We note that Ir7Ni3Sn has an ML-estimated tensile modulus of 293 GPa. We note that Hf0.8Nb0.2B2 has an ML-estimated tensile modulus of 561 GPa.